Estimated by a model fitted to DFT

Formula	Symmetry	System	Theory	Remark	Result
3C-SiC	-	Cu at an interstitial site complexed with an O-on-Si substitution (Cu(i)–O(Si))	ML-predicted HSE06	shallow levels aren't counted	Ec − ε(2+/+) 1.97 eV
zinc blende BAs	-	N at an interstitial site complexed with a Si-on-As substitution (N(i)–Si(As))	ML-HSE06	shallow levels aren't counted	Ec − ε(0/−) 0.78 eV
ordered Hf0.5Zr0.5O2	Pc	F at an interstitial site complexed with a Si-on-Zr substitution (F(i)–Si(Zr)), long-range-ordered alloy	ML-HSE06	shallow levels aren't counted	Ec − ε(+/0) 4.72 eV